Estimates from a network trained on simulations for real and hypothetical materials.

| Compound | Symmetry | Case | Theory | Remark | Result |
|---|---|---|---|---|---|
| U2Fe5Sc | Pbam | (041)-oriented surface | ML-RPBE | - | Ead of S using RPBE -2.7 eV |
| Cu2Ge3O8 | C2/m | - | ML-r2SCAN+rVV10 | - | compression modulus 169 GPa |
| junction between Ga0.6875In0.3125As and Ga0.3125In0.6875P, coherently strained to (001)-oriented Si0.125Ge0.875 | - | - | ML-HSE06+SOC | this method failed a lab check | valence band discontinuity ΔEv (positive if higher in In0.3125Ga0.6875As) 0.5 eV |
| Rb2TlGaF6 | Fm-3m | (110)-oriented surface | ML-r2SCAN meta-GGA | - | surface energy γ 0.3 J/m^2 |
| Cu2ZnSiSeS3 | Cm | As atom occupying a Si lattice site, under the most favorable growth conditions for the defect | ML-r2SCAN with HSE06 band edges | further charges may be stable | formation energy (EF = Eg/2) 2.0 eV |
| amorphous Mo75Al25 oxynitride with 10% N | - | - | ML-r2SCAN+rVV10 | a learned potential made the glass | tensile modulus 65 GPa |
| Fm-3m NaCl(110) on Fd-3m Si(100), fit 4 | - | - | ML-r2SCAN+rVV10 with HSE06 band edges | - | valence band discontinuity ΔEv (positive if higher in NaCl) -4.2 eV |
| K6MgO4 | P63mc | (21-30)-oriented surface | ML-r2SCAN+U | - | surface energy γ 0.4 J/m^2 |
| Os3Lu/Al2O3 gate stack | - | - | ML-r2SCAN meta-GGA | a learned potential made the glass; this method failed a lab check | effective work function of the metal on the dielectric 3.7 eV |
| P-3m1 MgO2H2(0001) on R-3c GaF3(0001) | - | - | ML-r2SCAN+rVV10 with HSE06 band edges | - | valence band discontinuity ΔEv (positive if higher in MgO2H2) 5.7 eV |
| amorphous Si65Pt27Mo8 oxide | - | - | ML-r2SCAN+rVV10 | a learned potential made the glass | tensile modulus 61 GPa |
| amorphous Sc56Se21Ta12Ti11 oxynitride with 12% N | - | - | an ML model of a learned potential | - | density ρ 4.6 g/cm³ |
| mercuric telluride | P3221 | (10-10)-oriented surface, from the bulk band edges | ML-r2SCAN+rVV10 | - | ionization potential (IP) 5.0 eV |
| Ru3Ta/HfSiO4 gate stack | - | - | ML-r2SCAN meta-GGA | a learned potential made the glass; this method failed a lab check | effective work function of the metal on the dielectric 4.4 eV |
| film of hexagonal ZnS(10-10) [4H polytype] on trigonal CaMg2As2(0001) | - | - | ML-r2SCAN+rVV10 with HSE06 band edges | - | valence band discontinuity ΔEv (positive if higher in ZnS) -1.5 eV |
| RbCdZnCl5 | C2/c | - | ML-r2SCAN+rVV10 | - | electron effective mass m* 0.5 m_0 |
| BaSrAg2P2 | P-3m1 | (10-12) surface, from the bulk band edges | ML-r2SCAN+rVV10 | - | ionization potential (IP) 2.9 eV |
| K12Ta3NbSe16 | C2/c | - | ML-r2SCAN+rVV10 | - | estimated Eg 1.7 eV |
| SnHf/HfSiO4 gate stack | - | - | ML-r2SCAN meta-GGA | a learned potential made the glass | work of adhesion Wad for rigid separation 0.8 J/m^2 |
| ZnFeRaF6 | C2 | - | ML-r2SCAN+U and HSE06 | - | static dielectric constant ε0 9 |
| DyBi2O4I | P4/mmm | Hf atom occupying a Dy lattice site | ML-HSE06 hybrid DFT | further charges may be stable; 4f levels left out | ε(0/-1) − Ev 2.6 eV |
| La2Au | P63/mmc | - | ML-r2SCAN meta-GGA | - | ħω_p 3.2 eV |
| ScTi2Sn2Pd | P-4m2 | - | ML-r2SCAN+rVV10 | - | formation energy -0.6 eV per atom |
| ZrNb2Ga | Cmcm | - | ML-r2SCAN meta-GGA | - | modulus of rigidity (G) 46 GPa |